Note: every value here is a machine-learned estimate of the named method's result; none was calculated or measured. Some random noise has been added.

Question: For the nearest-neighbour pair of interstitial B and F at an interstitial site in ZnSe (F-43m), what is the binding energy (separated minus paired, all defects neutral) in ML-HSE06? Answer: about 3.5 eV.
We consider the nearest-neighbour pair of substitutional As on the Hf site and the Sn-on-Si substitution in HfSiO4, for which the ML-HSE06 association energy (energy released on pairing, with all species neutral) is 0.5 eV.
ML-r2SCAN predicts the work of adhesion (energy per area to part the interface into relaxed surfaces, leaving the impurity where the energy is lower) for an overlayer of Ag(111) on ζ-Fe2N-type W2C(111) with F at a dose of 1.0e15 cm^-2 at the buried interface (remark: not checked against measurements) to be about 0.31 J/m².
At the ML-HSE06 level, the association energy (energy released on pairing, with all species neutral) for the nearest-neighbour configuration of substitutional Ag on the N site and one S atom in place of a host O atom in Si2N2O is -0.13 eV.
ML-HSE06 puts the binding energy (energy released when two neutral defects form a neutral pair) for the 1NN complex of B at a site normally held by Si with the vanadium interstitial in SiC (P63mc) at 3.90 eV.
Our ML-HSE06 estimate of the binding energy (cost of moving the two defects far apart, all species neutral) for substitutional Ba on the W site paired with an extra Pt atom between lattice sites at nearest-neighbour distance in WSe2 (P63/mmc) is 2.1 eV.
ML-HSE06 | the first-neighbour pair formed by one In atom in place of a host Si atom and S occupying one C site in 3C-SiC | binding energy (neutral pair relative to its separate neutral parts, positive if bound) | 3.1 eV
Property: best-site segregation energy; system: a single N interstitial at an interface site in the Pt2Ga3 (relaxed from COD 7221119)/Si(111) stack (remark: an idealized interface); ML-r2SCAN value: about -1.6 eV.
If ML-HSE06 is used for the first-neighbour pair formed by Cu occupying one Ti site and Hf occupying one Ti site in rutile TiO2, the resulting binding energy (drop in energy from two distant neutral defects to one neutral pair) is 0.6 eV.
Note that the ML-r2SCAN relaxed work of separation (impurity left on the energetically preferred surface) for a film of Al(001) on TiSi2(001) (C49 structure) with a sheet density of 9.5e14 S atoms per cm² at the interface (remark: not checked against measurements) is about 0.54 J/m².
In ML-HSE06, the binding energy (cost of moving the two defects far apart, all species neutral) associated with a pair of adjacent defects in SiGe, ordered as zinc blende (the real alloy is random) comprising an interstitial W atom and one Au atom in place of a host Si atom is 1.3 eV.
Our ML-r2SCAN estimate of the work of separation after relaxation for TiN(001) on LaAlO3(11-20) (rhombohedral perovskite structure) with O at 0.39 monolayer coverage between them (remark: not checked against measurements) is 1.3 J/m2.
The ML-HSE06 data give the pair binding energy (neutral charge states, negative if unbound) for the 1NN complex of the Nb_i defect with an extra Fe atom between lattice sites in bulk hexagonal BN as 2.1 eV.
The ML-r2SCAN prediction for the segregation energy (negative when the best interface site is more stable than a site inside the semiconductor) of interstitial Cr at the CaPb3 (relaxed from COD 5910096)/Si(001) interface (remark: an idealized interface) is -1.13 eV.
For an interstitial Mn atom at the junction of CaSi and Si(110) (remark: an idealized interface), the segregation energy (best interface site versus semiconductor bulk, negative values favour pile-up) at the ML-r2SCAN level of theory is about -1.2 eV.
The short answer is that the ML-HSE06 neutral-pair binding energy for a defect pair in zinc-blende InP with Co at an interstitial site next to one Na atom in an interstitial position is 0.9 eV.
The short answer is that the ML-r2SCAN relaxed adhesion energy (work per area to split the interface, minimized over which surface keeps the impurity) for the In(101)/Si2N2O(010) (sinoite structure) boundary decorated with an amount of H equivalent to 1.22 ML (remark: not checked against measurements) is 0.1 J/m2.
